| formula | symmetry | theory | predicted energy gap [eV] |
|---|---|---|---|
| Pu6Hf6Ti5Ni6O17 | R-3m | ML-DFT-HSE06 | 0.00 |
| TeInS | Pmn21 | ML-DFT-HSE06 | 0.00 |
| C₁₃H₂₀BrNO₂ | No. 2 | ML-DFT-HSE06 | 4.62 |
| Ge₂Lu₂S₇ | No. 227 | ML-DD-r2SCANH with spin-orbit coupling | 1.17 |
| Al₂Po₆Y₃ | No. 167 | ML-DFT-HSE06 | 0.00 |
| H₅C₄N₃ | No. 64 | ML-DFT-HSE06 | 4.82 |
| C₄Mn₁₂N₃Na | No. 71 | ML-DFT-HSE06 | 0.00 |
| Sr7Pd4O15 | Pc | ML-DFT-HSE06 | 2.52 |